Pt<sub>3</sub>Al<sub>2</sub>W in #123; ML-r2SCAN meta-GGA; smallest principal plasma frequency 4.55 eV
CuMo<sub>2</sub>Se<sub>2</sub> in #148; ML-r2SCAN meta-GGA; smallest principal plasma frequency 1.23 eV
Rh<sub>2</sub>PuAs in #63; ML-r2SCAN meta-GGA; smallest principal plasma frequency 1.76 eV
Al<sub>3</sub>ZnMg in #11; ML-r2SCAN meta-GGA; smallest principal plasma frequency 6.48 eV
TaRu<sub>2</sub>Ba<sub>3</sub>O<sub>9</sub> in #194; ML-r2SCAN meta-GGA; smallest principal plasma frequency 0.46 eV
Cr<sub>2</sub>Sc<sub>2</sub>BaSi<sub>8</sub>C in #156; ML-r2SCAN meta-GGA; smallest principal plasma frequency 1.02 eV
CoPdPt in I4mm; ML-r2SCAN meta-GGA; smallest principal plasma frequency 5.51 eV
Sn<sub>4</sub>MnTa in #12; ML-r2SCAN meta-GGA; smallest principal plasma frequency 3.24 eV
NaAl<sub>2</sub>P<sub>4</sub>Ru<sub>3</sub>O<sub>20</sub> in #8; ML-r2SCAN meta-GGA; smallest principal plasma frequency 0.12 eV
AlTiLa<sub>12</sub>C<sub>16</sub>Se in #8; ML-r2SCAN meta-GGA; smallest principal plasma frequency 1.22 eV
BaFeNiP2 in I-4m2; ML-r2SCAN meta-GGA; smallest principal plasma frequency 1.66 eV
Y3TiSn3Ge2 in P-62m; ML-r2SCAN meta-GGA; smallest principal plasma frequency 2.25 eV
Ir<sub>4</sub>CoAl in #36; ML-r2SCAN meta-GGA; smallest principal plasma frequency 1.99 eV
Zr3PtGe3 in C2/m; ML-r2SCAN meta-GGA; smallest principal plasma frequency 2.12 eV
HoCoZn5 in P4/mmm; ML-r2SCAN meta-GGA; smallest principal plasma frequency 2.94 eV
CuRh<sub>2</sub>CoMg<sub>4</sub> in #166; ML-r2SCAN meta-GGA; smallest principal plasma frequency 3.81 eV
NiInAs in #62; ML-r2SCAN meta-GGA; smallest principal plasma frequency 3.36 eV
CrGeOSe in #160; ML-r2SCAN+rVV10; smallest principal plasma frequency 0.98 eV
Sn<sub>3</sub>Cu<sub>6</sub>Ga<sub>2</sub>Al<sub>9</sub> in #10; ML-r2SCAN meta-GGA; smallest principal plasma frequency 4.40 eV
BaCaTa3AgIr4 in R3m; ML-r2SCAN+rVV10; smallest principal plasma frequency 1.60 eV
HfSbS in Immm; ML-r2SCAN meta-GGA; smallest principal plasma frequency 1.20 eV
RhBi<sub>2</sub>Nb<sub>3</sub> in #65; ML-r2SCAN meta-GGA; smallest principal plasma frequency 2.44 eV
Ga<sub>3</sub>IrLa<sub>3</sub>Ge<sub>2</sub> in #189; ML-r2SCAN meta-GGA; smallest principal plasma frequency 2.42 eV
La4Co3Si6Ni2Pd3 in C2/m; ML-r2SCAN meta-GGA; smallest principal plasma frequency 2.10 eV